Estimates for ideal, clean interfaces

crystal & functional & remark & ideal work of separation [J m-2] \\
\hline
Ba$_{2}$ZnO$_{3}$ (001) [C2/c] covered by V$_{3}$B$_{2}$ (100) [P4/mbm] & estimated r2SCAN+rVV10 & this method failed a lab check: work of separation & 2.2 \\
YB$_{4}$ (001) [P4/mbm] covered by ScS (100) [Fm-3m] & estimated r2SCAN+rVV10 & - & 3.1 \\
YH$_{2}$ (111) [Fm-3m] covered by Fe$_{2}$B (101) [I4/mcm] & estimated r2SCAN+rVV10 & - & 2.7 \\
CdSe (100) [F-43m] covered by Cu$_{2}$CdGeTe$_{4}$ (001) [I-42m] & estimated r2SCAN+rVV10 & - & 1 \\
AgLaOS (001) [P4/nmm] covered by PbBrF (001) [P4/nmm] & estimated r2SCAN+rVV10 & - & 0.5 \\
In(101) on Zr-ended SrZrO3(101) (orthorhombic perovskite structure) & estimated r2SCAN+rVV10 & this method failed a lab check: a work of adhesion's change between two substrates & 0.7 \\
Fm-3m Co2FeAl(100) on Fm-3m Al(110) & estimated r2SCAN+rVV10 & - & 4.7 \\
BiSe$_{2}$ (100) [C2/m] covered by NbN (10-10) [P-6m2] & estimated r2SCAN+rVV10 & this method failed a lab check: work of separation & 0.5 \\
CuAlSe$_{2}$ (110) [I-42d] covered by AgBr (100) [Fm-3m] & estimated r2SCAN+rVV10 & - & 0.6 \\
TaO$_{2}$ (101) [P4$_{2}$/mnm] covered by Os (10-10) [P6$_{3}$/mmc] & estimated r2SCAN+rVV10 & - & 3.6 \\
Sr (0001) [P6$_{3}$/mmc] covered by NbN (10-10) [P-6m2] & estimated r2SCAN+rVV10 & - & 2.2 \\
YbIn (111) [Pm-3m] covered by Pt (100) [Fm-3m] & estimated r2SCAN+rVV10 & - & 4 \\
Tm$_{2}$O$_{2}$S (01-11) [P-3m1] covered by Pd$_{2}$Si (11-21) [P-62m] & estimated r2SCAN+rVV10 & this method failed a lab check: work of separation & 1.4 \\
ZnSe (110) [F-43m] covered by NiB (111) [Cmcm] & estimated r2SCAN+rVV10 & this method failed a lab check: work of separation & 0.6 \\
HfSi (210) [Pnma] covered by HfB$_{12}$ (100) [Fm-3m] & estimated r2SCAN+rVV10 & - & 3.5 \\
Pbcn W2C(101) on P213 PtAl(111) & estimated r2SCAN+rVV10 & - & 4.4 \\